- glassy Si75N17H8 (at.%, 2.413 g/cm3): ML-r²SCAN+rVV10 (remark: a learned potential made the glass) energy of formation from the elements -0.1 eV atom⁻¹
- amorphous Ge54Zn36Sn10 oxide: ML-r²SCAN+rVV10 (remark: a learned potential made the glass) energy of formation from the elements -1.7 eV atom⁻¹
- amorphous Ti46Co36Al18 oxide: ML-r²SCAN+rVV10 (remark: a learned potential made the glass) energy of formation from the elements -2.8 eV atom⁻¹
- amorphous Sb8Se83S9: ML-r²SCAN+rVV10 (remark: a learned potential made the glass) energy of formation from the elements 0.1 eV atom⁻¹
- glassy Si22Se25S53: ML-r²SCAN+rVV10 (remark: a learned potential made the glass) energy of formation from the elements -0.4 eV atom⁻¹
- amorphous Si47Zn32Al21 oxide: ML-r²SCAN+rVV10 (remark: a learned potential made the glass) energy of formation from the elements -2.7 eV atom⁻¹
- glassy (Ga2O3)0.613(WO3)0.161(BaO)0.145(SrO)0.081: ML-r²SCAN+rVV10 (remark: a learned potential made the glass) energy of formation from the elements -2.2 eV atom⁻¹
- glassy (TiO2)0.342(SnO2)0.332(GeO2)0.257(Ga2O3)0.07: ML-r²SCAN+rVV10 (remark: a learned potential made the glass) energy of formation from the elements -2.3 eV atom⁻¹
- glassy Si48N23H29 (at.%, 2.218 g/cm3): ML-r²SCAN+rVV10 (remark: a learned potential made the glass) energy of formation from the elements -0.3 eV atom⁻¹
- amorphous Te58Ge42: ML-r²SCAN+rVV10 (remark: a learned potential made the glass) energy of formation from the elements 0.1 eV atom⁻¹
- glassy Ge43As10Se17S30: ML-r²SCAN+rVV10 (remark: a learned potential made the glass) energy of formation from the elements -0.1 eV atom⁻¹
- glassy (In2O3)0.544(La2O3)0.211(GeO2)0.246: ML-r²SCAN+rVV10 (remark: a learned potential made the glass) energy of formation from the elements -2.2 eV atom⁻¹
- glassy B0.62Ga0.38O0.571N0.619: ML-r²SCAN+rVV10 (remark: a learned potential made the glass) energy of formation from the elements -1.4 eV atom⁻¹
- melt-quenched amorphous Ni74Co19Y7: ML-DFT-r2SCAN (remark: a learned potential made the glass) energy of formation from the elements 0.0 eV atom⁻¹
- amorphous Al46Si26La18Y10 oxide: ML-r²SCAN+rVV10 (remark: a learned potential made the glass) energy of formation from the elements -3.3 eV atom⁻¹
- amorphous In32Ge29Ga28Sn11 oxide: ML-r²SCAN+rVV10 (remark: a learned potential made the glass) energy of formation from the elements -1.8 eV atom⁻¹
- amorphous Zn4Sb62S34: ML-r²SCAN+rVV10 (remark: a learned potential made the glass) energy of formation from the elements -0.1 eV atom⁻¹
- melt-quenched amorphous Mo63K16Si21: ML-DFT-r2SCAN (remark: a learned potential made the glass) energy of formation from the elements 0.2 eV atom⁻¹
- glassy (SnO2)0.475(In2O3)0.13(ZnO)0.215(SiO2)0.181: ML-r²SCAN+rVV10 (remark: a learned potential made the glass) energy of formation from the elements -1.9 eV atom⁻¹
- melt-quenched amorphous Ni64Co26Ta10: ML-DFT-r2SCAN (remark: a learned potential made the glass) energy of formation from the elements 0.0 eV atom⁻¹
- glassy As32Sb15Te23Se30: ML-r²SCAN+rVV10 (remark: a learned potential made the glass) energy of formation from the elements 0.0 eV atom⁻¹
- glassy (GeO2)0.71(Al2O3)0.116(La2O3)0.11(B2O3)0.065: ML-r²SCAN+rVV10 (remark: a learned potential made the glass) energy of formation from the elements -2.4 eV atom⁻¹
- amorphous Si84N16 at 2.513 g/cm³: ML-r²SCAN+rVV10 (remark: a learned potential made the glass) energy of formation from the elements 0.0 eV atom⁻¹
- glassy Nb0.52Hf0.28Al0.2O1.103N0.705: ML-r²SCAN+rVV10 (remark: a learned potential made the glass) energy of formation from the elements -2.4 eV atom⁻¹